At the ML-r2SCAN+rVV10 level, cubic MgSe (100) grown on cubic Cu₃TaS₄ (110) (remark: this method failed a lab check) shows a W_sep of 0.7 J/m^2.